At the ML-r2SCAN level, Sc8Nb3AuC8 [I4_1/amd, No. 141] shows a bulk modulus of 153 GPa.
According to ML-r2SCAN, BaSrPd [Pnma, No. 62] has a bulk modulus of 22.7 GPa.
At the ML-r²SCAN+U level, ZnFe7Si4O16 [P1, No. 1] shows a bulk modulus of 127 GPa.
At the ML-r²SCAN+U level, BaCr2O4 [Fd-3m, No. 227] shows a bulk modulus of 141 GPa.
According to ML-r2SCAN, Sc6CuGa5 [Cmmm] has a bulk modulus of 86 GPa.
At the ML-r2SCAN level, BaTh2Pd3 [P4_12_12, No. 92] shows a bulk modulus of 71 GPa.
At the ML-r2SCAN level, SrMgCa4As4 [P-3m1, No. 164] shows a bulk modulus of 43.0 GPa.
According to ML-r2SCAN, La3Se2S [I4/mmm, No. 139] has a bulk modulus of 76 GPa.
According to ML-r2SCAN, Ti2Mo3 [R-3m, No. 166] has a bulk modulus of 194 GPa.
At the ML-r2SCAN level, Hf6IrBi2 [P4/nmm] shows a bulk modulus of 76 GPa.
At the ML-r²SCAN+rVV10 level, BaP [Pbca, No. 61] shows a bulk modulus of 39.0 GPa.
At the ML-r2SCAN level, Ga2PtH2 [Immm, No. 71] shows a bulk modulus of 82 GPa.
At the ML-r²SCAN+rVV10 level, Sn6P2Te3Se [C2/m, No. 12] shows a bulk modulus of 56 GPa.
According to ML-r2SCAN, RaHf(AsO4)2 [Pba2, No. 32] has a bulk modulus of 57 GPa.
According to ML-r2SCAN, MgAl3AsTe4 [P1, No. 1] has a bulk modulus of 35.6 GPa.
According to ML-r2SCAN, Ca2ZnGa2 [C2/m, No. 12] has a bulk modulus of 47.7 GPa.
At the ML-r2SCAN level, Nb3Ru4Ge [R-3m] shows a bulk modulus of 244 GPa.
At the ML-r2SCAN level, ZrTi2Ga5 [I4/mmm] shows a bulk modulus of 118 GPa.
At the ML-r²SCAN+rVV10 level, TaBr2Cl2 [Immm, No. 71] shows a bulk modulus of 20.6 GPa.
At the ML-r2SCAN level, Pb2Lu2O7 [Fd-3m, No. 227] shows a bulk modulus of 165 GPa.
At the ML-r2SCAN level, Li5Br4Cl [P3m1, No. 156] shows a bulk modulus of 21.0 GPa.
At the ML-r²SCAN+U level, BaNi(SeO3)2 [C2/c, No. 15] shows a bulk modulus of 41.9 GPa.
According to ML-r2SCAN, Zn4NiSn4Pd3Rh4 [F-43m] has a bulk modulus of 163 GPa.
According to ML-r2SCAN, SrNiIO6 [C2, No. 5] has a bulk modulus of 102 GPa.